Estimates from a network trained on simulations (not first-principles results):

formula	space group	method	result
SrMg2AuGa	I4mm	ML-r2SCAN	spin-orbit-corrected formation energy per atom -0.52 eV/atom
RbNa2PO4	I-42m	ML-r2SCAN shifted to the HSE06 gap	photovoltaic efficiency limit of a 0.5 μm film from direct optical transitions 0.0 %